Estimates, from a fitted model

Columns: ML-estimated incompressibility [GPa]; ML-estimated highest phonon frequency [cm^-1]; ML-estimated melting temperature [kelvins]; ML-estimated modulus of rigidity [gigapascals]; ML-estimated thermal conductivity [W/(m K)]
Cu0.272Ag0.048Bi2Se3: 41.6 183 940 16.2 0.62
AlGeKO4 (Pna2_1): 49.1 944 1500 28.7 2.8
Al2SSi (I-42d): 74 471 1400 35.7 13
Co0.58Mn0.42Cr2O4: 206 691 2200 75 6.6
BPrPt: 136 635 1800 38.5 12
HAgSeO3: 32.2 1514 580 11.1 0.77
cerium(IV) germanate (CeGeO4): 171 760 1800 64 8.0
Fe2ScO4 (R-3m): 150 675 1800 52 5.7
C6Gd2Ni21: 196 691 1500 72 12
Al0.8Co6.17Ir0.15W0.88: 217 312 1600 105 21
Ag3NaO6Rh2: 110 626 1100 28.3 1.7
CsEuNi4As4 (P4/mmm): 46.0 282 1400 24.2 11
AgH: 55 1050 700 19.0 3.5
CdF3Na (Pm-3m): 58 454 1100 22.7 2.6
AgAs5Mn3: 60 254 1100 30.3 2.5
HfS7V2: 31.5 473 1300 19.9 2.4
Pd0.97Al2.03O4: 205 793 1900 97 11
Si0.6956Ge0.0444P0.21O2 (P4_2/mnm): 74 1308 1300 45.4 5.1
BiCrO4: 79 869 1200 33.3 1.9
BaNd2MnO5 (P4/mbm): 115 663 2100 59 1.9
MgNi0.25PdSb (F-43m): 92 251 1300 37.6 29
GeNiPt3: 228 246 1300 66 11
Co3Li3Sb4: 67 346 1100 36.2 14
Ir0.63Pd0.37: 285 217 2100 143 110
CoFeMoW (P6_3/mmc): 257 283 1800 98 22
AlOY3 (Pm-3m): 88 416 1900 59 21
As5CeCo2F25O4: 20.5 926 570 10.9 1.5
Zn0.55Mn0.45S: 63 331 1600 25.2 4.2
AsCd3: 51 162 720 19.4 4.3
B3Nd7: 48.1 395 1200 22.1 8
In4S3: 34.1 284 930 19.9 1.0
VGe2: 135 288 1400 107 10